Predictions of a model fitted to DFT for known or invented materials (not first-principles results)

Calculations on Ca4SiSb20H20I8N4 in C2/c, no. 15 with ML-r2SCAN + spin-orbit coupling yield a linear spin-splitting coefficient for holes of 0.0000 eV Å.

With ML-r2SCAN + spin-orbit coupling, we obtain for BeReON2H in P-3 a linear spin-splitting coefficient for holes of 0.0000 eV Å.

With ML-r2SCAN + spin-orbit coupling, we obtain for C4H6Br4Cu4N4 in P2_1/c, no. 14 a linear spin-splitting coefficient for holes of 0.0000 eV Å.

With ML-r2SCAN + spin-orbit coupling, we obtain for Be2HgTe3 in Cc a linear spin-splitting coefficient for holes of 0.1639 eV Å.

With ML-r2SCAN + spin-orbit coupling, we obtain for C12H16CuN2O8 in P-1, no. 2 a linear spin-splitting coefficient for holes of 0.0000 eV Å.

Calculations on BaYAgSSe2 in Cmcm, no. 63 with ML-r2SCAN + spin-orbit coupling yield a linear spin-splitting coefficient for holes of 0.0000 eV Å.

Calculations on S6H4O2SbBr in P-1, no. 2 with ML-r2SCAN + spin-orbit coupling yield a linear spin-splitting coefficient for holes of 0.0000 eV Å.

With ML-r2SCAN + spin-orbit coupling, we obtain for Cs2NaGaP2 in Pm a linear spin-splitting coefficient for holes of 0.0755 eV Å.

With ML-r2SCAN + spin-orbit coupling, we obtain for CaH2P2O7 in C2/c, no. 15 a linear spin-splitting coefficient for holes of 0.0000 eV Å.

Calculations on RaAlF5 in P2_1/c, no. 14 with ML-r2SCAN + spin-orbit coupling yield a linear spin-splitting coefficient for holes of 0.0000 eV Å.

With ML-r2SCAN + spin-orbit coupling, we obtain for Gd2Be31Zn3O37 in Pnn2, no. 34 a linear spin-splitting coefficient for holes of 0.0485 eV Å.

With ML-r2SCAN + spin-orbit coupling, we obtain for C3H2K2O5 in P2_1/c, no. 14 a linear spin-splitting coefficient for holes of 0.0000 eV Å.

With ML-r2SCAN + spin-orbit coupling, we obtain for BiPO4 in P21/m a linear spin-splitting coefficient for holes of 0.0000 eV Å.

Calculations on Na2TlYF8 in Pmmm, no. 47 with ML-r2SCAN + spin-orbit coupling yield a linear spin-splitting coefficient for holes of 0.0000 eV Å.

Calculations on Si6H4S4 in P2_1/c, no. 14 with ML-r2SCAN + spin-orbit coupling yield a linear spin-splitting coefficient for holes of 0.0000 eV Å.

Calculations on TeS2 in R-3m, no. 166 with ML-r2SCAN + spin-orbit coupling yield a linear spin-splitting coefficient for holes of 0.0000 eV Å.